Learned estimates of DFT results for known or invented materials.

amorphous 59.9SiO2–27.1TiO2–13Sc2O3 (mol%) by an ML model of a learned potential -> density 2.86 g cm⁻³
orthorhombic Ir3Cu3Ga7 (space group Pnma, orthorhombic) by ML-r2SCAN -> bulk resistivity at room temperature 45.1 μΩ·cm
triclinic HgAuK (101) surface (space group P1, triclinic) by ML-r²SCAN+rVV10 -> specific surface energy 0.43 J m-2
trigonal NiFe2ZnV2O10 (space group P3m1, trigonal), neutral O vacancy, O-rich conditions by ML-r2SCAN -> E_f 3.47 eV
In2AlAs3 (space group C2221), (101) surface, from the bulk band edges by ML-HSE06 -> ionisation energy 5.36 eV
triclinic Sc2YSi2B3O13 (space group P-1, triclinic) by ML-r²SCAN+U -> compression modulus 187 GPa
NaBa2B17C (space group P21/c) by ML-r2SCAN -> formation energy from the elements -0.35 eV per atom
tetragonal Zn2Rb2O3 (space group P4_32_12, tetragonal) by ML-r2SCAN -> average lattice thermal conductivity κL at 300 K without isotope scattering (Boltzmann transport equation, r2SCAN) 1.87 W m-1 K-1
orthorhombic Ga2LaP3 (110) surface (space group Cmc2_1, orthorhombic) by ML-r2SCAN -> ionisation energy 4.63 eV
amorphous Hf63Sr22Zr15 oxynitride with 17% N by ML-r²SCAN+rVV10 (remark: a learned potential made the glass) -> formation energy per atom (E_form) -3.28 eV per atom
strontium metasilicate (100)/Si3Ge(112) [diamond structure (110)] heterointerface by ML-r²SCAN+rVV10 with HSE06 band edges -> barrier height for holes going from SrSiO3 to Si3Ge -3.88 eV
indium(101) on layered boron nitride-structured boron nitride (0001) by ML-r²SCAN+rVV10 with HSE06 band edges -> Schottky barrier height for electrons 2.68 eV